formula  symmetry  system  method  remark  result
Mg2V2O7  P-1  Eu on Mg's site, in the growth that favours it most  ML-r2SCAN with HSE06 band edges  further charges may be stable  energy of defect formation with the Fermi level at the gap centre 0.21 eV
CuGaW2O8  C2/c  -  ML-DFT (r2SCAN)  -  hole mass 3.7 m0
CoNiIn6(010) slab  Pmn21  -  ML-DFT (r2SCAN)  -  WF 4.17 eV
Ag3AsSe4  Pmn21  (Ag_As + As_Ag) defect complex, charge: 0  ML-DFT (r2SCAN)  -  defect formation energy E_form of a closely spaced antisite pair 2.11 eV
AlGaP (Al fraction 0.5625)/ZnSeTe (Te fraction 0.125) interface, coherently strained to (001)-oriented In0.0625Ga0.9375As  -  -  ML-HSE06+SOC  this method failed a lab check  E_c(second layer) - E_c(first layer) 0.16 eV
Sr9Na2Cd4O14  C2/m  -  ML-DFT (r2SCAN)  -  optical dielectric constant calculated with r2SCAN 3.87
Ta4GaAg2AuO13  P63/mmc  -  ML-r2SCAN, averaged at 300 K, over all directions  -  direction-averaged hole mass 4.7 m0
CdMnSe2  P3m1  -  ML-r2SCAN+rVV10  -  hole mass 1.34 m0
BaCr3Po3As12S6Cl2  P21/c  -  ML-r2SCAN+rVV10  -  hole mass 2.57 m0
AlAsSb (Sb fraction 0.6875)/InAlP (In fraction 0.5625) interface, coherently strained to (001)-oriented InP  -  -  ML-HSE06+SOC  this method failed a lab check  E_v(first layer) - E_v(second layer) 0.76 eV
SnPdSiO4F  C2/c  Pd vacancy, in the growth that favours it most  ML-r2SCAN with HSE06 band edges  further charges may be stable  energy of defect formation with the Fermi level at the gap centre 1.52 eV
(Gd,U)O_x-inserted amorphous SiO2/HfO2 (inserted cations: 75% Gd, 25% U)  -  -  ML-DFT (r2SCAN)  a learned potential made the glass; this method failed a lab check; the HfO2 is largely crystalline  V_t shift -0.306 V
I4/mmm Tb2O2Te (101)/P4/nmm BiOI (001)  -  -  ML-r2SCAN+rVV10 with HSE06 band edges  4f levels left out  E_v(film) - E_v(substrate) 2.56 eV
Co2AgSn4  R-3m  -  ML-DFT (r2SCAN)  -  formation enthalpy 0.06 eV per atom
Im-3m Na(110) on P63mc BeO(0001)A  -  -  ML-r2SCAN+rVV10 with HSE06 band edges  this method failed a lab check  Φ_Bn 3.95 eV
ScPd3 on AlGaAs2(001)  -  -  ML-DFT (r2SCAN)  -  interfacial energy σ 0.45 J/m²
CuCoS2(0001) slab  R-3m  -  ML-RPBE  -  E_ad of O using RPBE 1.76 eV
Cs2TeSe4  C2/m  neutral vacant selenium site (VSe), Se-rich  ML-r2SCAN+rVV10  -  formation enthalpy 0.68 eV
Ni with Tc in solid solution (500 K)  -  -  ML-DFT (r2SCAN)  -  ΔG_seg at grain boundaries -0.22 eV
Hf3Ge2 on top of GaAs (110)  -  -  ML-r2SCAN with HSE06 band edges  this method failed a lab check  Φ_Bn 0.52 eV
a-Nb0.41Y0.37Si0.22O1.299N0.481  -  -  ML-r2SCAN+rVV10  a learned potential made the glass  density ρ 4.81 g/cm3
Cs2Ge4IrCF18  Pm  -  ML-rev-vdW-DF2  -  formation enthalpy -2.31 eV per atom
crystalline Ti3ZrN4 on amorphous SiO2  -  -  ML-DFT (r2SCAN)  a learned potential made the glass  unrelaxed interfacial separation energy per unit area 0.94 J/m²
Ca2PtZrO6  R3  -  ML-DFT (r2SCAN)  -  optical dielectric constant calculated with r2SCAN 5.25
NH4Mo(N2H5)S4  Pnma  -  ML-r2SCAN+rVV10  -  formation enthalpy -0.48 eV per atom
strontium gallate(10-1) slab  P21  -  an ML model of the study of adsorption in HSE06 (starting from r2SCAN's structures)  -  OH adsorption energy (HSE06) 1.25 eV
GaAs/AlGaAs (Al fraction 0.1875) interface, coherently strained to (001)-oriented Al0.375Ga0.625As  -  -  ML-HSE06+SOC  this method failed a lab check  E_c(second layer) - E_c(first layer) 0.12 eV
P63mc InN (10-10)/I-42d CuGaS2 (101), fit 2  -  -  ML-r2SCAN+rVV10 with HSE06 band edges  -  E_v(film) - E_v(substrate) -0.40 eV
I4/mmm Tb2O2Te(101) on F-43m SiC(100)  -  -  ML-r2SCAN+rVV10  this method failed a lab check  work of separation 2.21 J/m²
HfZn2 on top of diamond (111)  -  -  ML-r2SCAN with HSE06 band edges  this method failed a lab check  Φ_Bn 4.08 eV
amorphous 65.4GeO2·23.5Na2O·11.1SiO2  -  -  ML-r2SCAN+rVV10  a learned potential made the glass  density ρ 3.57 g/cm3
RbNa(SeH)2  I4/m  -  ML-hybrid DFT (HSE06)  -  predicted electronic band gap 3.74 eV